Machine-learning estimates, not calculations

Within ML-r²SCAN+rVV10, trigonal Pr2O2S(0001) with a monoclinic In6S7(101) overlayer is found to have a work of separation of 0.61 J/m².
orthorhombic SiS2(100) with a cubic Laves phase YPt2(111) overlayer was studied in ML-r²SCAN+rVV10 (remark: this method failed a lab check: work of separation), where its work of separation equals 1.81 J/m².
P63/mmc VP(10-10) on Fm-3m DyH2(111) was studied in ML-r²SCAN+rVV10, where its work of separation equals 1.9 J/m².
hexagonal Hf(10-10) with an orthorhombic Y3Ge4(001) overlayer was studied in ML-r²SCAN+rVV10, where its work of separation equals 2.79 J/m².
Within ML-r²SCAN+rVV10, F-43m AlP(100) on Cmc21 Bi2SiO5(110) is found to have a work of separation of 2.14 J/m².
Within ML-r²SCAN+rVV10, Pm-3m LuMg(110) on Pm-3m YAg(110) is found to have a work of separation of 2.49 J/m².
Within ML-r²SCAN+rVV10, Fm-3m LiBr(100) on I-4 ZnGa2Te4(100) is found to have a work of separation of 0.16 J/m².
Within ML-r²SCAN+rVV10, trigonal SnS2(0001) with a cubic Na2Se(111) overlayer is found to have a work of separation of 0.29 J/m².
Within ML-r²SCAN+rVV10, hcp Lu(0001) with a tetragonal SrNb4O6(001) overlayer is found to have a work of separation of 2.47 J/m².
half-Heusler LiAlSi(110) with a monoclinic MgWO4(110) overlayer was studied in ML-r²SCAN+rVV10, where its work of separation equals 0.84 J/m².
Within ML-r²SCAN+rVV10, I4/mmm Pt2Si(100) on Cmc21 Ca3Ti2O7(100) (remark: this method failed a lab check: work of separation) is found to have a work of separation of 1.39 J/m².
antifluorite K2S(111) with an α-Pt2Si(101) overlayer was studied in ML-r²SCAN+rVV10 (remark: this method failed a lab check: work of separation), where its work of separation equals 0.62 J/m².
Within ML-r²SCAN+rVV10, Pm-3m NiAl(110) on Pmmn TaNi3(010) is found to have a work of separation of 4.27 J/m².
α-B6O(0001) with a fcc Pb(111) overlayer was studied in ML-r²SCAN+rVV10 (remark: this method failed a lab check: work of separation), where its work of separation equals 1.98 J/m².
orthorhombic Pd3Te2(010) with a tetragonal NbPd3(001) overlayer was studied in ML-r²SCAN+rVV10, where its work of separation equals 3.37 J/m².
Within ML-r²SCAN+rVV10, bcc Cr(100) with a bcc Mo(111) overlayer is found to have a work of separation of 3.98 J/m².
tetragonal CoPt(100) with an AlB2-type ThNi2(10-11) overlayer was studied in ML-r²SCAN+rVV10, where its work of separation equals 4.35 J/m².
cubic ZnSe(110) with an orthorhombic YSi(010) overlayer was studied in ML-r²SCAN+rVV10 (remark: this method failed a lab check: work of separation), where its work of separation equals 1.11 J/m².
Within ML-r²SCAN+rVV10, Au(001) on CaSnO3(001) (orthorhombic perovskite structure) (remark: this method failed a lab check: a work of adhesion's change between two substrates) is found to have a work of separation of 1.05 J/m².
P4/mmm CuAu(101) on Ibam SiSe2(110) was studied in ML-r²SCAN+rVV10 (remark: this method failed a lab check: work of separation), where its work of separation equals 0.42 J/m².
Pm-3m BaMoO3(110) on P-4m2 InGaAs2(001) [zincblende (100)] was studied in ML-r²SCAN+rVV10 (remark: this method failed a lab check: work of separation), where its work of separation equals 0.83 J/m².
Within ML-r²SCAN+rVV10, CoAl(110) on Zr-ended ZrB2(0001) (aluminium diboride structure) (remark: this method has passed no lab check, and failed one on pairs that react) is found to have a work of separation of 4.47 J/m².
cubic Nb3Al2C(100) with a tetragonal ZrSiS(001) overlayer was studied in ML-r²SCAN+rVV10, where its work of separation equals 1.76 J/m².
Within ML-r²SCAN+rVV10, body-centered tetragonal In(110) with an α-Ta(111) overlayer is found to have a work of separation of 3.03 J/m².
Within ML-r²SCAN+rVV10, I4/mcm Cr5B3(001) on Pnnm CuSe2(010) is found to have a work of separation of 3.87 J/m².
hexagonal MgB2(0001) with an α-Ta(110) overlayer was studied in ML-r²SCAN+rVV10, where its work of separation equals 7.44 J/m².
C2/c Cu6Sn5(001) on F-43m GaAs(100) was studied in ML-r²SCAN+rVV10 (remark: this method failed a lab check: work of separation), where its work of separation equals 1.6 J/m².
4H-CdBr2(0001) [4H polytype] with a hexagonal V2AlC(0001) overlayer was studied in ML-r²SCAN+rVV10 (remark: this method failed a lab check: work of separation), where its work of separation equals 1.28 J/m².
chalcopyrite AgGaTe2(110) with an anti-ThCr2Si2-type Gd2BiO2(101) overlayer was studied in ML-r²SCAN+rVV10 (remark: this method failed a lab check: work of separation), where its work of separation equals 1 J/m².
I41/amd Mo2N(101) on P63/mmc Ru(0001) was studied in ML-r²SCAN+rVV10, where its work of separation equals 5.1 J/m².
rhombohedral AgScO2(01-12) with an orthorhombic PtGe2(101) overlayer was studied in ML-r²SCAN+rVV10 (remark: this method failed a lab check: work of separation), where its work of separation equals 1.13 J/m².
α-GaGeTe(0001) with a cubic RuGe(100) overlayer was studied in ML-r²SCAN+rVV10, where its work of separation equals 0.82 J/m².